# Output of a DFT surrogate for materials that may not exist

When Sr3Ta on an a-Al2O3 substrate is calculated with ML-r2SCAN (remark: a learned potential made the glass), the unrelaxed work of separation is 2.6 J/m².
When TiMo2Zn2C2 (P63/mmc, #194) is calculated with ML-PBEsol, the predicted band gap is 0.0 eV.
When the (102) face of ScMg4Rh5 (P4/mmm, #123) is calculated with ML-r2SCAN, the work function is 4.1 eV.
We ran ML-r2SCAN+rVV10 with HSE06 band edges on the RbNdS2 (10-14)/MnO2 (100) interface (remark: 4f levels left out) and found that its valence offset (film less substrate) is 1.1 eV.
We ran ML-r2SCAN+rVV10 with HSE06 band edges on the LaFeO3 (100)/CaGeN2 (110) interface and found that its valence offset (film less substrate) is -1.2 eV.
We ran ML-r2SCAN on AlPt on amorphous Al2O3 (remark: a learned potential made the glass; this method failed a lab check) and found that its effective work function is 4.3 eV.
We ran ML-r2SCAN+rVV10 with HSE06 band edges on the AlTaO4 (010)/orthorhombic BaTiO3 (010) interface and found that its valence offset (film less substrate) is 0.0 eV.
When amorphous La0.45B0.44Lu0.11O1.5 is calculated with ML-r2SCAN+rVV10 (remark: a learned potential made the glass), the Young's modulus is 75 GPa.
We ran ML-r2SCAN on Sc3Ga2Ni12Ag2Au2 (Pm-3, #200) and found that its formation energy is -0.3 eV per atom.
When amorphous La0.7Y0.3O1.5 on Si is calculated with ML-r2SCAN with hybrid band edges (remark: a learned potential made the glass; this method failed a lab check), the electron barrier is 1.8 eV.
When SrSi9 (R-3m) is calculated with ML-PBEsol, the phonon-limited resistivity at 300 K is 36 μΩ cm.
When CsRu(CN)3 (I-43m, #217) is calculated with ML-r2SCAN+rVV10, the bulk modulus is 84 GPa.
When ZrIr2 on InP(001) is calculated with ML-r2SCAN, the interface energy is 0.4 J/m².
When MgTa2O6 (P42/mnm, #136) is calculated with ML-QSGW, the predicted band gap is 6.2 eV.
When Li2ScCo2 (Immm, #71) is calculated with ML-r2SCAN, the bulk modulus is 56 GPa.
When a film of Mo (110) on antifluorite-type Na2O (110) is calculated with ML-r2SCAN+rVV10 (remark: this method failed a lab check), the work of separation is 1.6 J/m².